Compound & Symmetry & System & Method & Phonon frequency below which 90% of the heat is carried [cm⁻¹] \\
\hline
AgAuCu$_{3}$F$_{14}$Ni & P1, #1 & at 300 K & ML-r²SCAN+U & 153 \\
Ba$_{2}$O$_{6}$TaTb & I4/m, #87 & at 300 K & ML-DFT-r2SCAN & 316 \\